Q: What does ML-r2SCAN+rVV10 give for BaYZnBi2 [Cmc21]?
A: The Pugh's ductility index (B/G) is 1.77.

Task: estimate the ML-r2SCAN+rVV10 result for Be₃CuTe₂Se₂ [No. 75].
Answer: DOS at the Fermi level 0.388 per eV per atom

Task: estimate the ML-r²SCAN result for CuGa₂SbS₂ [No. 119].
Answer: effective electron mass in the c direction 0.115 m₀

Task: estimate the ML-r2SCAN shifted to the HSE06 gap result for PbBiNpS₆ [No. 102].
Answer: estimated optical absorption onset relative to Eg 0.168 eV